Estimates, from a fitted model

# ML-estimated lattice part of the thermal conductivity [W/(m K)]; ML-estimated heat of formation [eV/atom]; ML-estimated melting point T_m [K]
Hf3Mn2Cd6Te6Se8: 1.0, -0.82, 1248
ErNSb: 4.9, -1.11, 1601
Eu0.864Ca0.096Fe4Sb11.94: 1.6, -0.21, 1152
Fe2SnGeS7: 4.1, -0.49, 1074
Al0.37In0.63As: 11, -0.40, 1298
Sn3Sb2S3Se6: 1.0, -0.40, 880
BiTeH: 1.4, -0.01, 597
ScCoSb: 5.7, -0.75, 1598